Machine-learning estimates for known or invented materials (not first-principles results)

We ran ML-r²SCAN+rVV10 on Ca2MgAlGaTe5 [C2/c] and found that its hole mass is 0.6 m_e.

We ran ML-r²SCAN+rVV10 on (HCO3)(XeF2) [Pnma, No. 62] and found that its hole mass is 8 m_e.

We ran ML-DFT (r2SCAN) on Ir2Ga6Mg6Ba3N16 [Cm, No. 8] and found that its hole mass is 3 m_e.

When LuSrSi4N7 [P6_3mc, No. 186] is calculated with ML-DFT (r2SCAN), the hole mass is 1.8 m_e.

We ran ML-r²SCAN+rVV10 on Rb8Te15S5 [C2/m] and found that its hole mass is 1.0 m_e.

We ran ML-r²SCAN+rVV10 on Sr5SeS4 [P-62m, No. 189] and found that its hole mass is 0.9 m_e.

When C10H22Cl4Cu2N2 [P2_1/c, No. 14] is calculated with ML-r²SCAN+rVV10, the hole mass is 19 m_e.

We ran ML-DFT (r2SCAN) on CuGe2O5 [Pnma, No. 62] and found that its hole mass is 11 m_e.